## ScAs3O6 (P21/m), (10-1)-oriented surface, from the bulk band edges
ML-HSE06 hybrid DFT results
IP: 6.15 eV

## ordered LiI0.8Br0.2 (P3m1)
ML-r2SCAN+rVV10 results
effective hole mass: 1.88 m_0

## Ac3Sc2Zn2Ge2Rh2Pb4 (F-43m), (110)-oriented surface
ML-r2SCAN meta-GGA results
r2SCAN E_ad(OH): -2.00 eV

## AgBiGeAs glass (atomic ratio Ag:Bi:Ge:As = 20:12:57:11)
ML-r2SCAN+rVV10 results
remark: a learned potential made the glass
modulus of elasticity in tension: 56 GPa

## Ir2Pa2CaSr2Ba (Pmma)
ML-r2SCAN meta-GGA results
electron-phonon resistivity at 300 K: 96 uOhm cm

## Al3YTe6 (P1)
ML-r2SCAN+rVV10 results
estimated band gap: 1.55 eV

## Ga10PtSr3O20 (C2/m)
ML-HSE06 hybrid DFT results
estimated band gap: 3.93 eV

## junction between Ga0.875In0.125As and Ga0.9375In0.0625P on a (001) GaAs substrate
ML-HSE06 with spin–orbit coupling results
remark: this method failed a lab check
valence band offset ΔE_v (positive if lower in In0.0625Ga0.9375P): 0.35 eV

## MgNi4Mn (F-43m)
ML-r2SCAN meta-GGA results
G-modulus: 75 GPa

## BeO (11-20)/Se (10-10) heterostructure
ML-r2SCAN+rVV10 with HSE06 band edges results
valence band offset ΔE_v (positive if lower in Se): -3.09 eV

## Y2Nb3Si4 (Pnma), (021) surface
ML-r2SCAN meta-GGA results
work function φ: 3.67 eV

## TaV2B6 (P6/mmm)
ML-r2SCAN meta-GGA results
bulk modulus K: 295 GPa

## GeTeS glass (atomic ratio Ge:Te:S = 7:53:40)
ML-r2SCAN with HSE06's shift results
remark: a learned potential made the glass; this method failed a lab check
estimated Tauc-plot optical bandgap: 0.73 eV

## Lu2Ra7Si7O24 (Pm-3m)
ML-r2SCAN meta-GGA results
static relative permittivity: 12.1

## Cu4BaO2 (P-4m2), (112)-oriented surface
ML-DFT (PBEsol) results
work function φ: 3.67 eV

## V2C on β-Ga2O3(100)
ML-r2SCAN meta-GGA results
interface energy E_int: 0.39 J/m^2

## amorphous P0.6Ta0.4O2.5/4H-SiC gate stack
ML-r2SCAN with hybrid band edges results
remark: a learned potential made the glass; this method failed a lab check
conduction band offset ΔE_c (positive if lower in 4H-SiC): 1.96 eV

## IrTe2/monolayer MoS2 junction
ML-r2SCAN+rVV10 results
unrelaxed work of adhesion: 0.30 J/m^2

## Ga2Pd2MgBi (P-3m1)
ML-r2SCAN meta-GGA results
plasma frequency: 6.14 eV

## Nb6Ba4PO20 (I23)
ML-r2SCAN+rVV10 results
ΔE_f: -3.08 eV per atom

## BaPdC2O6 (C2/c)
ML-r2SCAN meta-GGA results
effective hole mass: 4.2 m_0

## BiYSe3 (P21/m)
ML-HSE06 hybrid DFT results
optical dielectric constant: 8.3

## Cd14SnSe16 (Pma2), temperature: 300
ML-r2SCAN+rVV10 results
κ_L (avg., isotopically pure, 300 K, r2SCAN-BTE): 2.26 W m-1 K-1

## manganese in aluminum at 550 K
ML-r2SCAN meta-GGA results
Gibbs energy of GB segregation: -0.10 eV